crystal & symmetry & case & method & remark & result \\
\hline
wurtzite-stannite copper zinc silicon selenide & - & Ni-for-Zn substitution & ML-r²SCAN with HSE06 band edges & further charges may be stable & transition level above valence band (0/-1) 1.05 eV \\
Sn2Bi2O7 & Fd-3m, No. 227 & at 300 kelvin & ML-r2SCAN & - & isotopically pure lattice thermal conductivity 1.95 W/(m K) \\